Estimates for ideal, clean interfaces

1. Pm-3n Mo3Si(100) on I41md TaP(001): ML-predicted r²SCAN+rVV10 work of separation 5.6 J/m²
2. Fm-3m PbSe(100) on I4/mmm Ba2SnO4(001): ML-predicted r²SCAN+rVV10 work of separation 0.9 J/m²
3. Nb3B2 (100)/TiW (100) [bcc (100)] junction: ML-predicted r²SCAN+rVV10 work of separation 5.2 J/m²
4. P63/mmc MnAs(10-10) on Pm-3m TiRe(110): ML-predicted r²SCAN+rVV10 work of separation 3 J/m²